Estimates for ideal, clean interfaces

P41212 Ti5Si4(100) on Fm-3m Ca(111)
functional: estimated r²SCAN+rVV10
work of separation: 2.05 J/m²